ML estimates (not simulated directly).

| Compound | Space group | Functional | Electron band mass [mₑ] |
|---|---|---|---|
| Cs$_5$SrNi$_5$AgF$_{18}$ | #12 | ML-r2SCAN+U | 11.4 |
| TeS | #5 | ML-r2SCAN+rVV10 | 0.40 |
| C$_9$H$_9$F$_3$ | #2 | ML-r2SCAN+rVV10 | 3.3 |
| C$_{22}$H$_{46}$N$_6$Te$_2$ | #2 | ML-r2SCAN+rVV10 | 3.9 |
| barium iodate (Ba(IO$_3$)$_2$) | #14 | ML-r2SCAN meta-GGA | 2.17 |
| Gd(C$_2$SeO$_4$F$_3$)$_2$·4H$_2$O | #2 | ML-r2SCAN+rVV10 | 12.7 |
| Tl₂CeAu₂S₄ | C2/m, monoclinic | ML-r2SCAN meta-GGA | 26.7 |
| Zn$_{17}$O$_4$(AsO$_6$)$_2$(AsO$_4$)$_4$ | #10 | ML-r2SCAN+U | 0.31 |
| Co$_3$ZrO$_5$ | #8 | ML-r2SCAN meta-GGA | 4.3 |
| CaPd(SO$_4$)$_2$ | #12 | ML-r2SCAN meta-GGA | 4.9 |
| C$_{16}$H$_{17}$NO | #4 | ML-r2SCAN+rVV10 | 5.9 |
| CaInAsO | #26 | ML-r2SCAN meta-GGA | 0.175 |
| ordered Mg$_{0.25}$Cd$_{0.75}$S | #215 | ML-r2SCAN+rVV10 | 0.209 |
| YSc(AsO4)2 | I-4m2 | ML-r2SCAN meta-GGA | 0.60 |
| NH$_4$V(HCO$_3$)$_2$ | #36 | ML-r2SCAN+U+rVV10 | 6.9 |
| La3CoO5 | I4/mcm | ML-r2SCAN+U | 3.0 |
| V$_{14}$Mo$_{14}$O$_{76}$Te | #1 | ML-r2SCAN+rVV10 | 2.8 |
| Rb$_2$TiCl$_4$F | #123 | ML-r2SCAN+U+rVV10 | 15.4 |
| AgCuZnSiTe4 | Pc | ML-r2SCAN meta-GGA | 0.32 |
| K$_2$TlAs | #38 | ML-r2SCAN+rVV10 | 0.47 |
| Na$_3$Al(BO$_3$)$_2$ | #1 | ML-r2SCAN meta-GGA | 0.55 |
| C$_{10}$H$_{28}$Cl$_4$P$_4$Si | #2 | ML-r2SCAN+rVV10 | 2.36 |
| Mg3MnIn2O8 | P21/c | ML-r2SCAN+U | 4.0 |
| CdH$_2$Cl$_2$ | #12 | ML-r2SCAN+rVV10 | 0.57 |